Neural-network predictions for real and hypothetical materials

We ran ML-RPBE on a Pd10ZrBa3(211) slab (Pm-3m) and found that its E_ad of Cl using RPBE is -2.07 eV.